Estimated by a model fitted to DFT

| Formula | Functional | Remark | Separation work [J/m²] |
|---|---|---|---|
| Al(111)/Sc$_3$InN(100) | estimated r2SCAN+rVV10 | - | 2.02 |
| Fm-3m Cu(100) on Fm-3m LaH2(111) | estimated r2SCAN+rVV10 | - | 1.93 |
| CuAu(001)/CoF$_2$(101) | estimated r2SCAN+rVV10 | this method failed a lab check: work of separation | 1.15 |
| Hf$_3$AlN(001)/Sr$_2$TiO$_4$(001) | estimated r2SCAN+rVV10 | this method failed a lab check: work of separation | 1.34 |
| I4/mmm MoSi2(101) on Fm-3m PbTe(110) | estimated r2SCAN+rVV10 | this method failed a lab check: work of separation | 1 |
| Cmcm ZrSi(001) on C2/m TaTe2(20-1) | estimated r2SCAN+rVV10 | - | 1.05 |
| Cr$_2$AlC(0001)/TmTl(111) | estimated r2SCAN+rVV10 | - | 3 |
| PtGe$_2$(110)/YbSi$_2$(11$\bar{2}$1) | estimated r2SCAN+rVV10 | - | 1.65 |
| P6/mmm NbAu2(11-20) on Im-3m Na(100) | estimated r2SCAN+rVV10 | - | 1.62 |
| SrTiO$_3$(110)/RbYS$_2$(0001) | estimated r2SCAN+rVV10 | - | 0.27 |
| P6_3/mmc Pt2B(0001)/R-3 BaSnF6(11-20) junction | estimated r2SCAN+rVV10 | this method failed a lab check: work of separation | 0.41 |
| Y$_2$C(0001)/CsAgO(110) | estimated r2SCAN+rVV10 | this method failed a lab check: work of separation | 2.62 |
| SmRh(100)/tetragonal HfO$_2$(001) | estimated r2SCAN+rVV10 | this method failed a lab check: work of separation | 2.35 |
| Im-3m Cs(110) on F-43m GaN(110) | estimated r2SCAN+rVV10 | this method failed a lab check: work of separation | 0.86 |
| Ta(100)/CdSnP$_2$(110) | estimated r2SCAN+rVV10 | this method failed a lab check: work of separation | 3.52 |
| Rh$_2$P(111)/Zr(10$\bar{1}$1) | estimated r2SCAN+rVV10 | - | 3.85 |